Surrogate-model predictions

ZrHfO4 [Pc, monoclinic], (Fe_Hf + Ta_Hf) complex, alloy with ordered site occupancy
functional: estimated DFT-HSE06
binding energy (positive if they attract) (Fe_Hf(-1) + Ta_Hf(+1) → Fe_Hf–Ta_Hf(0)): 0.23 eV

tungstenite (WS2) [P6_3/mmc, hexagonal], cadmium atom occupying a tungsten lattice site complexed with an interstitial vanadium atom
functional: ML-predicted DFT-HSE06
binding energy (positive if they attract) (Cd_W(-2) + vanadium_i(+1) → Cd_W–vanadium_i(-1)): 2.42 eV

beta-Si3N4 [P63/m], interstitial N next to interstitial Na
functional: ML-predicted DFT-HSE06
binding energy (positive if they attract) (N_i(+1) + Na_i(+1) → N_i–Na_i(+2)): -0.61 eV

sphalerite ZnSe, (C_Zn + P_Zn) complex
functional: surrogate DFT-HSE06
binding energy (positive if they attract) (C_Zn(0) + P_Zn(+1) → C_Zn–P_Zn(+1)): 0.82 eV

ZrSiO4 [I41/amd], Sr on Si's site next to interstitial K
functional: ML-DFT-HSE06
binding energy (positive if they attract) (Fermi level at the valence band's top): -0.23 eV

anatase (TiO2), (Be_Ti + H_i) complex
functional: ML-DFT-HSE06
binding energy (positive if they attract) (Be_Ti(-2) + H_i(+1) → Be_Ti–H_i(-1)): 0.67 eV

bixbyite Y2O3, (Al_Y + Ga_Y) complex
functional: ML-DFT-HSE06
binding energy (positive if they attract) (Al_Y(0) + Ga_Y(-2) → Al_Y–Ga_Y(-2)): 0.49 eV

4H-SiC [P63mc], Sb on C's site next to Ti on Si's site
functional: estimated DFT-HSE06
binding energy (positive if they attract) (Fermi level at mid-gap): 0.57 eV

Si-I, substitutional phosphorus impurity complexed with an interstitial vanadium atom
functional: ML-estimated DFT-HSE06
binding energy (positive if they attract) (P_Si(+1) + vanadium_i(+1) → P_Si–vanadium_i(+2)): -0.3 eV

α-Ge, (Sb_Ge + Y_Ge) complex
functional: estimated DFT-HSE06
binding energy (positive if they attract) (Fermi level at the conduction band's bottom): 0.47 eV

monoclinic HfO2, (P_O + Sn_Hf) complex
functional: estimated DFT-HSE06
binding energy (positive if they attract) (P_O(+7) + Sn_Hf(0) → P_O–Sn_Hf(+7)): 0.09 eV

B4 ZnO, (Cl_O + Re_Zn) complex
functional: estimated DFT-HSE06
binding energy (positive if they attract) (Cl_O(+1) + Re_Zn(+3) → Cl_O–Re_Zn(+4)): -1.92 eV

C [Fd-3m], S on C's site next to vanadium (V, which isn't a vacancy) on C's site
functional: estimated DFT-HSE06
binding energy (positive if they attract) (S_C(+2) + vanadium_C(0) → S_C–vanadium_C(+2)): 0.9 eV

theta-Al2O3, (B_Al + Hf_Al) complex
functional: surrogate DFT-HSE06
binding energy (positive if they attract) (B_Al(0) + Hf_Al(+1) → B_Al–Hf_Al(+1)): 0.23 eV

InGaZnO4 [P2/m], Fe on Ga's site next to Ta on In's site, an ordered alloy
functional: ML-predicted DFT-HSE06
binding energy (positive if they attract) (Fe_Ga(0) + Ta_In(+2) → Fe_Ga–Ta_In(+2)): 0.07 eV

α-quartz SiO2, (Lu_Si + K_i) complex
functional: ML-DFT-HSE06
binding energy (positive if they attract) (Fermi level at the conduction band's bottom): -0.07 eV

bixbyite In2O3 [Ia-3, cubic], (Al_In + As_In) complex
functional: ML-estimated DFT-HSE06
binding energy (positive if they attract) (Al_In(0) + As_In(0) → Al_In–As_In(0)): 0.13 eV

zinc-blende GaAs, (Cu_Ga + K_i) complex
functional: estimated DFT-HSE06
binding energy (positive if they attract) (Fermi level at mid-gap): 0.85 eV

rutile SnO2, (Ag_Sn + Zn_Sn) complex
functional: estimated DFT-HSE06
binding energy (positive if they attract) (Ag_Sn(0) + Zn_Sn(0) → Ag_Sn–Zn_Sn(0)): 1.24 eV

Si2N2O [Cmc2_1, orthorhombic], (N_O + Sb_Si) complex
functional: surrogate DFT-HSE06
binding energy (positive if they attract) (N_O(-1) + Sb_Si(-1) → N_O–Sb_Si(-2)): -0.34 eV

zinc-blende CdTe, (C_Cd + Na_Cd) complex
functional: estimated DFT-HSE06
binding energy (positive if they attract) (Fermi level at the valence band's top): 0.82 eV

MgO [Fm-3m, cubic], (Al_Mg + As_O) complex
functional: ML-predicted DFT-HSE06
binding energy (positive if they attract) (Al_Mg(+1) + As_O(+3) → Al_Mg–As_O(+4)): -0.67 eV

zinc-blende GaP, (Li_Ga + Sn_Ga) complex
functional: ML-predicted DFT-HSE06
binding energy (positive if they attract) (between neutral defects): 2.58 eV

alpha-quartz GeO2 [P3_121, trigonal], (Al_Ge + Cu_i) complex
functional: surrogate DFT-HSE06
binding energy (positive if they attract) (between neutral defects): 4.82 eV

zircon-type HfSiO4, (Cd_Hf + In_Hf) complex
functional: ML-DFT-HSE06
binding energy (positive if they attract) (between neutral defects): 0.37 eV

monoclinic ZrO2, (As_Zr + F_i) complex
functional: ML-DFT-HSE06
binding energy (positive if they attract) (As_Zr(-1) + F_i(-1) → As_Zr–F_i(-2)): 0.15 eV

cubic CeO2, (Cl_O + Sc_Ce) complex
functional: ML-DFT-HSE06
binding energy (positive if they attract) (between neutral defects): 3.69 eV

rhombohedral AlLaO3 [R-3c, rhombohedral], (Na_La + Sc_Al) complex
functional: ML-DFT-HSE06
binding energy (positive if they attract) (Na_La(+1) + Sc_Al(0) → Na_La–Sc_Al(+1)): 0.54 eV

wurtzite GaN [P63mc], B on Ga's site next to Zr on Ga's site
functional: estimated DFT-HSE06
binding energy (positive if they attract) (between neutral defects): 0.16 eV

monoclinic Ga2O3, (S_O + Cr_i) complex
functional: ML-predicted DFT-HSE06
binding energy (positive if they attract) (S_O(0) + Cr_i(0) → S_O–Cr_i(0)): 0.14 eV

cubic Sc2O3 [Ia-3, cubic], (Ta_Sc + N_i) complex
functional: surrogate DFT-HSE06
binding energy (positive if they attract) (Fermi level at the conduction band's bottom): 0.49 eV

wurtzite AlN, (Ta_Al + W_Al) complex
functional: ML-estimated DFT-HSE06
binding energy (positive if they attract) (Fermi level at the valence band's top): -2.61 eV